Estimated by a model fitted to DFT

monoclinic HfO2 [P21/c], 1NN complex of the O-on-Hf substitution with W occupying one Hf site; ML-predicted HSE06; complex binding energy for total charge +1 0.76 eV